# Learned estimates of DFT results for possibly hypothetical materials (not simulated directly)

[ML-r2SCAN+D3] amorphous germanium-arsenic-selenium-sulfur (9 at.% Ge, 19 at.% As, 26 at.% Se and 46 at.% S) (remark: a learned potential made the glass): energy of formation = -0.07 eV/atom
[ML-r2SCAN+rVV10] amorphous gallium-germanium-tellurium (16 at.% Ga, 14 at.% Ge and 70 at.% Te) (remark: a learned potential made the glass): formation energy E_f = -0.07 eV/atom
[ML-r2SCAN+rVV10] two-layer AgC2S2O6F6 (remark: this method failed a lab check): W_sep = 0.157 J m-2
[ML-r2SCAN] Ni2Ge on SiGe(001): interfacial energy per unit area (γ_int) = 0.74 J m-2
[ML-r2SCAN] CaSn3Te4 (R3m), calculated at 300 K: isotopically pure κph = 1.05 W/mK
[ML-r2SCAN+U] Mg2FeSnO4 (P21/m): B0 = 108 GPa
[ML-r2SCAN] amorphous W71Co17Zr12 (remark: a learned potential made the glass): formation energy E_f = 0.32 eV/atom
[ML-r2SCAN+rVV10] LiBiSe2 (P-3m1): effective hole mass = 0.65 mₑ